crystal; space group; case; functional; remark; result
junction between BaTixGe1−xO3 (x = 0.5) and Ba0.5Pb0.5Zr0.5Ge0.5O3 (substrate: BaZr0.75Sn0.25O3(001)); -; -; an ML model of a dielectric-dependent hybrid + spin-orbit coupling; this method failed a lab check; valence band discontinuity ΔEv (positive if higher in the first layer) -0.10 eV
Al2O3–RuC interface; -; -; ML-r2SCAN; a learned potential made the glass; work per unit area to separate the interface without relaxation 1.39 J/m²
Os3Ru on amorphous ZrO2; -; -; ML-r2SCAN; "a learned potential made the glass; this method failed a lab check"; effective work function 4.49 eV
junction between ZnxCd1−xTe (x = 0.625) and Hg0.25Zn0.5Cd0.25Te (substrate: InP(110)); -; -; ML-HSE06 + spin-orbit coupling; this method failed a lab check; conduction band discontinuity ΔEc (positive if higher in the second layer) -0.35 eV
PbGa2TeO6; C2/c; -; ML-HSE06; -; optical permittivity ε_opt 4.14
MgZnMnF6(10-12); P-31c; from the bulk band edges; ML-r2SCAN+U; -; ionisation energy 7.30 eV
Ca6Er2Zn15FeCo5Si5; Pmmn; -; ML-r2SCAN; -; shear modulus G 44.6 GPa
amorphous Hf8S57Se26Te9; -; -; ML-r2SCAN; a learned potential made the glass; total dielectric constant (electronic + ionic) 9.5
BaNiO3(10-10) [P6_3/mmc]/ScAl3N4(010) [Cm] [wurtzite (11-20)] stack; -; -; ML-r2SCAN+rVV10 with HSE06 band edges; -; valence band discontinuity ΔEv (positive if higher in the film) -1.28 eV
Sc4O; Cmce; (110) surface; ML-r2SCAN; -; work function φ 3.39 eV
Mo(110) deposited on MnP-structured PtSi(210); -; -; ML-r2SCAN+rVV10; this method failed a lab check; reversible work per unit area to separate the interface into two free surfaces 3.75 J/m²
Sr3Al15Si2Ru3Au; P-1; -; ML-r2SCAN; -; incompressibility 90 GPa
Y6AuBr10; P-1; -; ML-r2SCAN+rVV10; -; heat of formation -1.83 eV atom⁻¹
Sc2C(10-10) [P-3m1]/CsCl(110) [Pm-3m] interface; -; -; ML-r2SCAN+rVV10 with HSE06 band edges; this method failed a lab check; n-type barrier height 0.97 eV
AgGe2Te4; P2/m; -; ML-r2SCAN+rVV10; -; shear modulus G 16.9 GPa
Au(111) [Fm-3m]/SiGe(110) [F-43m] interface; -; -; ML-r2SCAN+rVV10 with HSE06 band edges; this method failed a lab check; n-type barrier height 0.82 eV
ZnMnB2O5; P-1; -; ML-HSE06; -; predicted VBM–CBM gap 4.27 eV
junction between KTaO3 and LaAlxGa1−xO3 (x = 0.5) (substrate: Sr0.5Ca0.5HfO3(001)); -; -; an ML model of a dielectric-dependent hybrid + spin-orbit coupling; this method failed a lab check; valence band discontinuity ΔEv (positive if higher in the first layer) -0.09 eV
Hf2B2C; R-3m; -; ML-r2SCAN; -; incompressibility 254 GPa
a-SiO2/a-HfO2 (Cd oxide layer); -; -; ML-r2SCAN; "a learned potential made the glass; this method failed a lab check; the HfO2 is largely crystalline"; gate threshold voltage shift -0.587 V
PtMg; Cmcm; -; ML-r2SCAN; -; electron-phonon resistivity at 300 K 5.4 μΩ-cm
HfTi2CN2(0001); P3m1; -; ML-r2SCAN; -; work function φ 4.77 eV
Re5Ge3; I4/mcm; -; ML-r2SCAN; -; αV/3 at 300 K 8.3 10⁻⁶/K
ZrGe2/InAlAs2(001) interface; -; -; ML-r2SCAN; -; interfacial energy γ 0.07 J/m²